Surrogate-model predictions

Interstitial copper beside interstitial chlorine in silicon was studied in surrogate HSE06, where its neutral binding energy equals 0.88 eV.
Al occupying one Hf site adjacent to one N atom in an interstitial position in HfZrO4 in Pc (an ordered alloy) was studied in ML-predicted HSE06, where its pair binding energy at total charge -1 equals 0.59 eV.
Substitutional Ca on the La sublattice paired with Hf at a La site in hexagonal La2O3 in P-3m1 was studied in ML-HSE06 (remark: shallow levels aren't counted), where its +1/0 ionization level above the VBM equals 0.65 eV.
Within ML-estimated HSE06, Sr on Ga's site next to interstitial Co in zinc-blende GaP in F-43m (remark: shallow levels aren't counted) is found to have an energy of the 0/-1 transition above the valence band top of 2.22 eV.
Within ML-HSE06, the I_Te-In_Cd pair in cubic CdTe is found to have a charge-conserving binding energy for I_Te(+1) + In_Cd(+1) → I_Te–In_Cd(+2) of -0.32 eV.
Ga substituting F and migrating via a F vacancy, q = -1 in orthorhombic YF3 was studied in surrogate HSE06, where its migration barrier equals 1.59 eV.
P on In's site next to a vacancy of O in c-In2O3 was studied in ML-HSE06, where its complex binding energy with E_F at mid-gap equals -0.2 eV.
Within ML-predicted r2SCAN, Fe on interstitial sites in the +3 charge state in zinc-blende ZnTe is found to have a migration barrier of 0.75 eV.